Compound, Space group, Method, Remark, Result
Ru₃IrMg₂(112̄0) surface, "P6₃/mmc, hexagonal", ML-r2SCAN meta-GGA, -, work function φ 4.2 eV
"amorphous tantalum barium silicon oxide (Ba/(Ta+Ba+Si) = 0.29, Si/(Ta+Ba+Si) = 0.15)", -, ML-r²SCAN+rVV10, a learned potential made the glass, mass density (ρ) 6.4 g/cm³
IrAlLi₄O₆, "C2, monoclinic", ML-r²SCAN+U, -, m_h 4 m0
ZnAg₂SiTe₃Se(100) surface, "Pna2₁, orthorhombic", ML-r2SCAN meta-GGA, -, surface formation energy 0.2 J/m²
WAl₂Sr₆O₁₂, "Fm3̄m, cubic", ML-HSE06 hybrid DFT, -, predicted band-gap energy 4.0 eV
a-SiO₂/a-HfO₂ interface with Be–W oxide interlayer (cation ratio 75:25), -, ML-r2SCAN meta-GGA, a learned potential made the glass; this method failed a lab check; the HfO2 is largely crystalline, V_th shift 0.10 V
cubic LiCl(100)/tetragonal PdSe(001), -, ML-r²SCAN+rVV10 with HSE06 band edges, -, valence band offset ΔE_v (positive if lower in PdSe) -2.9 eV
amorphous Ni49Y35Si16, -, ML-r2SCAN meta-GGA, a learned potential made the glass; the modulus is about 15% above a fully relaxed glass's, elastic modulus (E) 76 GPa
SnZn₈Au₂, "C2/m, monoclinic", ML-r2SCAN meta-GGA, -, predicted band-gap energy 0.0 eV
In₄HgP₄Se(112̄0) surface, "R3m, rhombohedral", ML-r²SCAN+rVV10, -, IP 5.5 eV
cubic RbCl(100) on tetragonal CuAlS₂(101), -, ML-r²SCAN+rVV10, this method failed a lab check, ideal work of separation (W_sep) 0.3 J/m²
KSb3O8, P21/c, ML-r2SCAN meta-GGA, without LO-TO splitting, highest Γ-point phonon frequency 847 cm^-1
Ga₉Ni₄Ti₁₁, "Cmmm, orthorhombic", ML-r2SCAN meta-GGA, -, shear modulus 74 GPa
"junction between In₀.₆₈₇₅Al₀.₀₆₂₅Ga₀.₂₅As₀.₆₈₇₅P₀.₃₁₂₅ and In₀.₃₇₅Al₀.₆₂₅As₀.₈₇₅Sb₀.₁₂₅, coherently strained to (001)-oriented GaSb", -, ML-HSE06 + SOC, this method failed a lab check, conduction band offset ΔE_c (positive if lower in In₀.₆₈₇₅Al₀.₀₆₂₅Ga₀.₂₅As₀.₆₈₇₅P₀.₃₁₂₅) 0.5 eV
amorphous Al55Ge45 oxide, -, ML-r2SCAN meta-GGA, a learned potential made the glass, static k value 8
bcc Li(110) on orthorhombic BaPdS₂(110), -, ML-r²SCAN+rVV10, this method failed a lab check, ideal work of separation (W_sep) 1.6 J/m²